Estimates for ideal, clean interfaces

PrMg(100)/PdHg(101) junction | ML-r2SCAN+rVV10 | work of separation 2.39 J/m²
V3Ge(110)/CdAs2O6(10-11) junction | ML-r2SCAN+rVV10 (remark: this method failed a lab check: work of separation) | work of separation 4.33 J/m²
NaN3(11-20)/CsCl(110) junction | ML-r2SCAN+rVV10 | work of separation 0.45 J/m²
ZrMo2(100)/Bi2Ir2O7(100) junction | ML-r2SCAN+rVV10 | work of separation 5.56 J/m²
Ti5Te4(100)/HfSi(001) junction | ML-r2SCAN+rVV10 | work of separation 1.28 J/m²
Os(0001)/CaSnO3(001) | ML-r2SCAN+rVV10 (remark: this method failed a lab check: a work of adhesion's change between two substrates) | work of separation 2.07 J/m²
TiN(100)/SrSn(010) junction | ML-r2SCAN+rVV10 | work of separation 0.72 J/m²
Fd-3m LiGa(100) on Fd-3m LaNi2(111) | ML-r2SCAN+rVV10 | work of separation 2.01 J/m²